an ML model of a learned potential gives amorphous Sb61Mg23Sr16 oxide a ρ_mass of 4.35 g/cm^3.
ML-r²SCAN gives Te at infinite dilution in face-centered cubic Pd an enthalpy of dissolution of the solute from its elemental form of -0.84 eV.
ML-r2SCAN+rVV10 gives amorphous Al65Ta30Sc5 oxide (remark: a learned potential made the glass) a Young modulus of 132 GPa.
ML-r2SCAN with HSE06 band edges predicts that nitrogen-site oxygen (O_N) in N4Si3 (P31c, no. 159) (in the growth environment that most promotes this defect) (remark: further charges may be stable) has a ΔHf (EF = E_VBM + Eg/2) of 1.64 eV.
ML-r2SCAN+rVV10 gives the MnS2 bilayer (remark: this method failed a lab check) an energy per unit area required to separate the layers of 0.301 J/m2.
ML-r²SCAN predicts that Cu2S2Sn (P4/mbm, no. 127) has a predicted electronic band gap of 0.00 eV.
ML-r²SCAN predicts that Co90Zr7P3 metallic glass (remark: a learned potential made the glass) has a mass density ρm of 8.58 g/cm^3.
ML-r2SCAN+U gives Li2SnV3O8 (R-3m) a ΔHf of -2.39 eV/atom.
ML-r2SCAN+rVV10 predicts that MoSi-terminated trimolybdenum silicide (001) with a CuZn(110) overlayer (remark: this method failed a lab check) has a reversible work per unit area to separate the interface into two free surfaces of 3.21 J/m2.
ML-r²SCAN gives the a-SiO2/a-HfO2 heterostructure with a ternary oxide interlayer of 75 cation% Mo and 25 cation% Sm (remark: a learned potential made the glass; this method failed a lab check; the HfO2 is largely crystalline) a threshold-voltage change (ΔVTH) of -0.301 V.
ML-r2SCAN+rVV10 predicts that ML tin diselenide/rhodium ditelluride has an unrelaxed separation energy per unit area of 0.33 J/m2.
ML-r²SCAN predicts that a (20-21)-oriented AuCdPt surface (P6_3/mmc, no. 194) has an electron work function of 4.73 eV.
ML-r²SCAN predicts that a (1 0 1)-oriented Br14HfN20Nb2S2Ti16 surface (P-1, no. 2) (from the bulk band edges) has a valence band maximum below the vacuum level of 6.00 eV.
ML-r²SCAN predicts that Rb3NaMo2O8 (P-3m1) has a predicted electronic band gap of 5.03 eV.
ML-r2SCAN+rVV10 predicts that Pt at infinite dilution in Bi (R-3m, no. 166) has an enthalpy of dissolution of the solute from its elemental form of 0.73 eV.
ML-HSE predicts that FLuO3Zr (Pc, no. 7) has an electronic part of the relative permittivity (εel) of 3.79.
ML-r2SCAN with HSE06's shift gives amorphous La66Zr22Sc12 oxide (remark: a learned potential made the glass; this method failed a lab check) a predicted Tauc band gap of 5.14 eV.
ML-r²SCAN gives Na5NbO5 (C2/c) (remark: without LO-TO splitting) an ω_max(Γ) of 758 cm-1.
ML-r2SCAN+rVV10 with HSE06 band edges predicts that Pmc21 AlGaN2(100) [wurtzite (11-20)] on I4/mmm Ba2ZnN2(001) has a band offset VBM(AlGaN2) − VBM(Ba2ZnN2) of -0.71 eV.
ML-r²SCAN predicts that WSn on amorphous Al2O3 (remark: a learned potential made the glass) has an unrelaxed interfacial separation energy per unit area of 0.37 J/m2.
ML-r²SCAN predicts that the a-SiO2/a-HfO2 heterostructure with a ternary oxide interlayer of 75 cation% Lu and 25 cation% Rb (remark: a learned potential made the glass; this method failed a lab check; the HfO2 is largely crystalline) has a threshold-voltage change (ΔVTH) of -0.685 V.
ML-r²SCAN gives Ag2PS4Tl (Pmn2_1, no. 31) (remark: without LO-TO splitting) an ω_max(Γ) of 533 cm-1.
ML-r2SCAN+U predicts that Ba3O9TaTi2 (P-3m1, no. 164) has a predicted electronic band gap of 0.00 eV.
ML-r2SCAN+U gives Ba2CeO6Re (C2/m, no. 12) a CBM effective mass of 5.5 m_e.
ML-r²SCAN gives F9NaPb2Rb3 (P-3m1, no. 164) a ΔHf of -2.69 eV/atom.
ML-HSE gives AtBaO2Sb (Cmcm, no. 63) a predicted electronic band gap of 3.32 eV.
ML-r²SCAN gives the Ta3In/amorphous silica interface (remark: a learned potential made the glass) an unrelaxed interfacial separation energy per unit area of 0.70 J/m2.
ML-r²SCAN gives the Ru(Zn) alloy at 900 K a segregation free energy at grain boundaries (ΔF_seg) of -0.46 eV.
ML-HSE gives Ag2InLaO4 (P-3m1, no. 164) a predicted electronic band gap of 2.21 eV.
ML-r2SCAN+rVV10 predicts that yttrium orthosilicate (001) with a scandium trialuminide (111) overlayer (remark: this method failed a lab check) has a reversible work per unit area to separate the interface into two free surfaces of 1.08 J/m2.
ML-r²SCAN predicts that crystalline ReZr on amorphous HfO2 with 7 O/nm² between them (remark: a learned potential made the glass) has an unrelaxed interfacial separation energy per unit area of 3.56 J/m2.
ML-r2SCAN+rVV10 predicts that Ca12H18Cd3N12O2S4 (P-1) has a compression modulus of 41.4 GPa.